Estimated by a model fitted to DFT

ML-estimated HSE06 predicts that Ag on Zn's site next to a vacancy of O in InGaZnO4 (space group P2/m) (an ordered alloy) (remark: shallow levels aren't counted) has an ε(+1/+2) − E<sub>v</sub> of 0.21 eV. estimated HSE06 gives Lu substituting for Hf next to P substituting for O in monoclinic hafnium dioxide (remark: shallow levels aren't counted) an E<sub>c</sub> − ε(-2/0) of 2.87 eV. estimated HSE06 gives migration of the Cr interstitial in wurtzite beryllia (space group P6<sub>3</sub>mc, #186) (q=0) a migration barrier of 0.95 eV. ML-predicted HSE06 predicts that interstitial Na next to interstitial O in hexagonal La2O3 (space group P-3m1) (remark: shallow levels aren't counted) has an ε(-1/+1) − E<sub>v</sub> of 2 eV. ML-estimated HSE06 predicts that Ca on Ti's site next to interstitial Na in rutile TiO2 (space group P42/mnm) has a binding energy for Fermi level at the host's own trapped hole's level (> 0 is attractive) of 0.18 eV. estimated HSE06 gives Fe substituting for Ga next to a vanadium interstitial in β-gallia (remark: shallow levels aren't counted) an ε(+2/+3) − E<sub>v</sub> of 1.65 eV. surrogate r2SCAN predicts that Al migration by the interstitial mechanism in ZnTe (space group F-43m) (zinc-blende, charge -1) has a migration barrier of 0.92 eV. ML-estimated HSE06 predicts that As substituting for N next to Ti substituting for B in cubic BN (boron nitride) (space group F-43m, #216) has a binding energy for E<sub>F</sub> at the VBM (> 0 is attractive) of -0.55 eV. ML-estimated HSE06 gives a Co interstitial next to a Cu interstitial in 4H-silicon carbide (remark: shallow levels aren't counted) an E<sub>c</sub> − ε(+2/+3) of 3.1 eV. ML-HSE06 predicts that Ga on Si's site next to Li on Zr's site in ZrSiO4 (space group I41/amd) (remark: shallow levels aren't counted) has an ε(-3/-2) − E<sub>v</sub> of 2.05 eV. estimated HSE06 gives Sr substituting for Al next to Ti substituting for Al in wurtzite aluminum nitride a binding energy for neutral defects (> 0 is attractive) of 3.21 eV. ML-estimated r2SCAN gives migration of the Ta interstitial in bixbyite indium sesquioxide (space group Ia-3, #206) (q=+4) a migration barrier of 1.69 eV. ML-predicted HSE06 gives Mn substituting for Ga next to Mn substituting for Ga in hexagonal gallium(III) nitride a binding energy for E<sub>F</sub> at the CBM (> 0 is attractive) of -0.23 eV. ML-estimated r2SCAN predicts that V<sub>Ta</sub>-mediated B<sub>Ta</sub> diffusion in WC-type tantalum mononitride (space group P-6m2, #187) has a migration barrier of 3.01 eV. ML-predicted HSE06 gives Nb on Al's site next to Ti on Al's site in α-Al2O3 (space group R-3c) a binding energy for neutral defects (> 0 is attractive) of 0.59 eV. ML-HSE06 predicts that Ba on Ga's site next to La on Ga's site in zinc-blende GaAs (space group F-43m) (remark: shallow levels aren't counted) has an ε(-1/0) − E<sub>v</sub> of 0.38 eV. ML-predicted r2SCAN predicts that migration of the Cr interstitial in tetragonal zirconium oxide (space group P4<sub>2</sub>/nmc, #137) (q=+1) has a migration barrier of 2.04 eV. ML-r2SCAN gives migration of the Cr interstitial in α-quartz silicon dioxide (space group P3<sub>2</sub>21, #154) (q=+1) a migration barrier of 0.44 eV. surrogate r2SCAN predicts that V<sub>P</sub>-mediated F<sub>P</sub> diffusion in zinc blende gallium(III) phosphide (space group F-43m, #216) (q=+1) has a migration barrier of 2.61 eV. estimated HSE06 gives La substituting for Mo next to N substituting for S in molybdenite (molybdenum(IV) sulfide) (space group P6<sub>3</sub>/mmc, #194) (remark: shallow levels aren't counted) an ε(-1/0) − E<sub>v</sub> of 0.6 eV. ML-predicted HSE06 gives Ag on Zn's site next to interstitial H in zinc-blende ZnSe (space group F-43m) (remark: shallow levels aren't counted) an ε(-2/0) − E<sub>v</sub> of 2.32 eV. ML-predicted HSE06 gives Y substituting for Hf next to Zn substituting for Hf in monoclinic ordered Hf<sub>0.5</sub>Zr<sub>0.5</sub>O<sub>2</sub> (space group Pc, #7) (compositionally ordered alloy) a binding energy for Y<sub>Hf</sub><sup>0</sup> + Zn<sub>Hf</sub><sup>+1</sup> ⇌ (Y<sub>Hf</sub>–Zn<sub>Hf</sub>)<sup>+1</sup> (> 0 is attractive) of 0.88 eV. ML-HSE06 predicts that Al substituting for Ge next to Zn substituting for Ge in alpha-quartz germanium oxide (space group P3<sub>1</sub>21, #152) (remark: shallow levels aren't counted) has an E<sub>c</sub> − ε(-3/-2) of 1.61 eV. estimated HSE06 predicts that Ga substituting for Sn next to Mn substituting for Sn in alpha-stannous oxide (remark: shallow levels aren't counted) has an ε(-1/0) − E<sub>v</sub> of 0.51 eV. surrogate HSE06 predicts that Te substituting for P next to an In vacancy in cubic indium(III) phosphide (space group F-43m, #216) has a binding energy for E<sub>F</sub> at the CBM (> 0 is attractive) of 1.63 eV. surrogate r2SCAN predicts that V<sub>Ag</sub>-mediated La<sub>Ag</sub> diffusion in fcc elemental silver (space group Fm-3m, #225) has a migration barrier of 1 eV. surrogate HSE06 gives a Be interstitial next to interstitial Si in diamond cubic silicon (space group Fd-3m, #227) a binding energy for neutral defects (> 0 is attractive) of 2.11 eV. ML-HSE06 gives a vacancy of C next to interstitial Cu in C (space group Fd-3m) (remark: shallow levels aren't counted) an ε(-1/0) − E<sub>v</sub> of 2.45 eV. ML-HSE06 predicts that B on Mg's site next to Te on O's site in MgO (space group Fm-3m) has a binding energy for E<sub>F</sub> at midgap (> 0 is attractive) of 1.93 eV. ML-estimated HSE06 gives S migration by the interstitial mechanism in Cu2O (space group Pn-3m) (cuprite, charge 0) a migration barrier of 0.63 eV. surrogate HSE06 gives Ta substituting for W next to Y substituting for W in 2H-tungsten disulphide a binding energy for Ta<sub>W</sub><sup>-1</sup> + Y<sub>W</sub><sup>-2</sup> ⇌ (Ta<sub>W</sub>–Y<sub>W</sub>)<sup>-3</sup> (> 0 is attractive) of -1.01 eV. ML-HSE06 gives B substituting for Ge next to Bi substituting for Si in zinc blende Si<sub>0.5</sub>Ge<sub>0.5</sub> (compositionally ordered alloy) a binding energy for B<sub>Ge</sub><sup>-1</sup> + Bi<sub>Si</sub><sup>+1</sup> ⇌ (B<sub>Ge</sub>–Bi<sub>Si</sub>)<sup>0</sup> (> 0 is attractive) of 0.59 eV.